Estimated by a model fitted to DFT

estimated HSE06 run on monoclinic HfO2, complex of Na at a Hf site and a Fe interstitial finished: binding energy (positive if they attract) (Fermi level at the conduction band's bottom) = 0.17 eV
ML-estimated HSE06 run on CuAu-I ordered InGaAs2 [P-4m2], In vacancy paired with a single B atom replacing Ga at nearest-neighbour distance, an ordered alloy finished: energy lowering upon pairing, B_Ga(0) + v_In(0) → B_Ga–v_In(0) = 0.08 eV
surrogate HSE06 run on InGaZnO4 [P2/m], substitutional Fe on the Zn sublattice paired with Li on the Zn site, an ordered alloy finished: neutral-state association energy = 2.06 eV
ML-HSE06 run on germanium, nearest-neighbor pair of a Mn_i interstitial and a missing Ge atom finished: binding energy (positive if they attract) (between neutral defects) = 2.86 eV
ML-estimated HSE06 run on cubic diamond (C), one As atom in place of a host C atom as a nearest neighbour of Sb at a site normally held by C finished: binding energy (positive if they attract) (between neutral defects) = -0.34 eV
estimated HSE06 run on cubic Y2O3 [Ia-3], nearest-neighbor pair of In in place of one Y atom and substitutional Be on the Y sublattice finished: binding energy associated with Be_Y(-1) + In_Y(0) → Be_Y–In_Y(-1) = 0.24 eV
surrogate HSE06 run on zinc-blende GaP, substitutional Se on the P sublattice next to an extra, interstitial Na atom finished: association energy for Se_P(+1) + Na_i(+1) + 2 e⁻ → Se_P–Na_i(0) = -0.12 eV
ML-estimated HSE06 run on Si-I, C_i-Ni_i complex finished: pair binding energy for a Fermi level at the valence band's top = 0.73 eV
surrogate HSE06 run on wurtzite AlN, Sc on Al's site next to interstitial Cl finished: neutral complex dissociation energy = 0.57 eV
ML-estimated HSE06 run on monoclinic ZrO2, Ga_Zr-Na_Zr pair finished: defect-pair binding energy for Ga_Zr(0) + Na_Zr(-1) → Ga_Zr–Na_Zr(-1) = 1.17 eV
ML-HSE06 run on cubic BAs [F-43m], N on the As site paired with a Na_i interstitial finished: energy gain upon N_As(0) + Na_i(+1) → N_As–Na_i(+1) = 0.13 eV
estimated HSE06 run on α-Al2O3, Na at an interstitial site paired with Al on the O sublattice at nearest-neighbour distance finished: Fermi-level-dependent binding energy at mid-gap = 0.19 eV
surrogate HSE06 run on wurtzite BeO [P63mc], Hf on the Be sublattice and Fe at an interstitial site side by side finished: fixed-charge binding energy (q = +2) = 0.83 eV
surrogate HSE06 run on 3C-SiC, Fe replacing a Si atom beside Al replacing a Si atom finished: charge-neutral pair binding energy = 0.78 eV
surrogate HSE06 run on tetragonal SrTiO3 [I4/mcm], Ga in place of one Ti atom paired with a W_Sr substitution finished: fixed-charge binding energy (q = +2) = 0.28 eV
surrogate HSE06 run on wurtzite GaN, first-neighbour pair formed by interstitial Cu and an interstitial Li atom finished: binding energy (positive if they attract) (Cu_i(+2) + Li_i(+1) → Cu_i–Li_i(+3)) = -0.74 eV